{"compound": "Gd6PaCl10", "space_group": "P-1", "method": "ML-r2SCAN+rVV10", "hole mass [m_e]": 4.5}
{"compound": "TlLaS4", "space_group": "P4/nbm", "method": "ML-r2SCAN+rVV10", "hole mass [m_e]": 0.59}
{"compound": "K2NaInF6", "space_group": "Fm-3m", "method": "ML-r2SCAN meta-GGA", "hole mass [m_e]": 5.3}
{"compound": "N18H6Mg3O12", "space_group": "R-3", "method": "ML-r2SCAN+rVV10", "hole mass [m_e]": 9.8}
{"compound": "Ba4O3F2", "space_group": "Imm2", "method": "ML-r2SCAN meta-GGA", "hole mass [m_e]": 2.82}
{"compound": "SrHf15O31", "space_group": "P1", "method": "ML-r2SCAN meta-GGA", "hole mass [m_e]": 4.7}
{"compound": "C16H6F4N4", "space_group": "P21/c", "method": "ML-r2SCAN+rVV10", "hole mass [m_e]": 4.9}
{"compound": "Gd4TeS3N4O4", "space_group": "P-62m", "method": "ML-r2SCAN meta-GGA", "hole mass [m_e]": 0.96}
{"compound": "rhabdophane-type LaPO4", "method": "ML-r2SCAN meta-GGA", "hole mass [m_e]": 3.5}
{"compound": "Y3FeO6", "space_group": "R-3", "method": "ML-r2SCAN meta-GGA", "hole mass [m_e]": 10.6}
{"compound": "K4CeYSn2Se7", "space_group": "P21/m", "method": "ML-r2SCAN+rVV10", "hole mass [m_e]": 3.8}
{"compound": "TlSmAs2Se6", "space_group": "P21", "method": "ML-r2SCAN+rVV10", "hole mass [m_e]": 0.92}